RbCrO2 | ML-estimated bandgap | 3.80 electronvolts
Input parameters for the Yb-Al-Ru compound Yb₂Al₁₀Ru₃: ML-estimated atomic volume = 16.26 Å³ per atom
IIRC the ML-estimated ε_∞ of yttrium zinc platinum oxide (Y₂ZnPtO₆) is around 4.1.
Meanwhile, the ML-estimated static dielectric constant of lithium tantalum chromium oxide (LiTa₀.₂Cr₀.₀₀₁O₃.₇₉₉) [#221] is 6.8.
The ML-estimated maximum zone-centre phonon frequency shown by the In-La-Ni compound InLaNi is 190 cm-1.
<!-- cadmium germanide (Cd₂Ge) [#63] ML-estimated formation energy: -0.02 eV/atom -->
Regarding the Sm-Pt-Ni compound SmPt₄Ni₁₂, its ML-estimated Vickers hardness is 2.8 GPa.
Property summary for HoTlNi (space group P-62m): ML-estimated unit-cell parameter a, 7.82 Å.
Quick answer: Ag₃PS₃ has a room-temperature ML-estimated thermal conductivity of 0.66 W/mK.
Panel (b): GaP7, room-temperature ML-estimated Debye temperature 377 kelvin.
gadolinium titanium beryllium oxide (Gd₂TiBe₂O₇) displays an ML-estimated mean atomic volume of 10.8 Å³.
Using the Nd-Cu-Ga compound NdCu₁.₅Ga₀.₅? Its ML-estimated Debye temperature is 229 kelvins.